Estimates, from a fitted model

# ML-estimated highest zone-center phonon frequency [cm^-1]; ML-estimated polycrystalline bulk modulus [gigapascals]
NdC2Br2N3 | 2326, 22.5
K2WBr6 | 245, 14.3
Mg4Cd3S7 | 365, 59
Mn2Re2O7 | 711, 178
K1.2Cs0.8PtCl4 | 336, 13.0
FeO6PbY2 | 625, 157
Ce3GaC | 354, 58
Ba0.96Sr0.04Fe2S2.53Se0.46 | 413, 42.5
Cs2MnH6 | 1652, 12.3
cubic Ag3InSe3 [P2_13] | 219, 39.8
TbBi2S4I | 285, 42.1
CsTa(GeO3)3 | 990, 71
RbFeV2O7 | 961, 49.2
Ca2ZnWO6 | 833, 146
Cu2Br | 211, 43.3
LaAgSe2 | 174, 56